Output of a DFT surrogate for real and hypothetical materials (not simulated directly)

ML-r²SCAN run on Sc₂Hf₃Hg₂C₄ (P2/m, monoclinic) finished: E_coh = 6.17 eV/atom
ML-r²SCAN run on LaTiTaO₆ (Pna2₁, orthorhombic) finished: E_coh = 7.22 eV/atom
ML-r2SCAN+rVV10 run on Cu₅Ge₂S₇ (C2, monoclinic) finished: E_coh = 4.03 eV/atom
ML-r2SCAN+rVV10 run on C₂₂H₂₀RbN₄O₆ (P1̄, triclinic) finished: E_coh = 5.06 eV/atom
ML-r²SCAN run on TiMoGa (Fddd, orthorhombic) finished: E_coh = 4.70 eV/atom
ML-r2SCAN+rVV10 run on Y₆GaBi₂Te₃ (C2/m, monoclinic) finished: E_coh = 4.82 eV/atom
ML-r²SCAN run on Ca₃CoZn₃Si₂ (P6̄2m, hexagonal) finished: E_coh = 3.04 eV/atom
ML-r²SCAN run on La₂Rh₃Al (R3̄m, rhombohedral) finished: E_coh = 5.53 eV/atom
ML-r²SCAN run on TlLuO₃ (R3m, rhombohedral) finished: E_coh = 5.22 eV/atom
ML-r²SCAN run on Hf₂AsSe₂ (R3̄m, rhombohedral) finished: E_coh = 5.53 eV/atom
ML-r²SCAN run on YbNa₂ (Fm3̄c, cubic) finished: E_coh = 1.67 eV/atom
ML-r²SCAN run on Na₂KYbF₆ (P2₁/c, monoclinic) finished: E_coh = 4.45 eV/atom
ML-r2SCAN+rVV10 run on Co2TcTe4 (C2/m) finished: E_coh = 3.85 eV/atom
ML-r2SCAN+rVV10 run on La₄Th₁₀As₉Se₃O₂ (Cmmm, orthorhombic) finished: E_coh = 6.24 eV/atom
ML-r²SCAN run on PdRu₁₅Si₁₆ (Fm3̄m, cubic) finished: E_coh = 6.04 eV/atom
ML-r²SCAN run on Li2CaCu2P2 (R-3m) finished: E_coh = 3.59 eV/atom
ML-r²SCAN run on MnGa11Co21Ag (Pmn21) finished: E_coh = 4.10 eV/atom
ML-r2SCAN+rVV10 run on Ge₃SbAs (P3m1, trigonal) finished: E_coh = 3.54 eV/atom
ML-r²SCAN run on NiIrPdRu₂W₂ (C2, monoclinic) finished: E_coh = 6.44 eV/atom
ML-r²SCAN run on ScNi₆Cu₅ (P2/m, monoclinic) finished: E_coh = 4.34 eV/atom
ML-r²SCAN run on VCrSnC (P6̄m2, hexagonal) finished: E_coh = 4.94 eV/atom
ML-r²SCAN run on CaTi₂F₈ (C2/c, monoclinic) finished: E_coh = 5.43 eV/atom
ML-r²SCAN run on MnAuHg (Cc, monoclinic) finished: E_coh = 2.53 eV/atom
ML-r²SCAN run on Ba2PtSn3 (Pmm2) finished: E_coh = 4.00 eV/atom
ML-r²SCAN run on GaAlO (P21/m) finished: E_coh = 4.80 eV/atom
ML-r²SCAN run on LiV4O5 (P42/mmc) finished: E_coh = 5.75 eV/atom
ML-r²SCAN run on RbTl₂F₈ (C2/m, monoclinic) finished: E_coh = 3.06 eV/atom
ML-r2SCAN+rVV10 run on CaMo₆Te₈ (R3̄, rhombohedral) finished: E_coh = 4.32 eV/atom
ML-r2SCAN+rVV10 run on SnAg₄Te₈ (F4̄3m, cubic) finished: E_coh = 2.79 eV/atom
ML-r²SCAN run on Cu₂SiS₃ (Cc, monoclinic) finished: E_coh = 4.15 eV/atom
ML-r²SCAN run on Nb₁₅OsB₁₆ (Cmm2, orthorhombic) finished: E_coh = 7.21 eV/atom
ML-r²SCAN run on SrMgPd₂In₄ (Amm2, orthorhombic) finished: E_coh = 3.21 eV/atom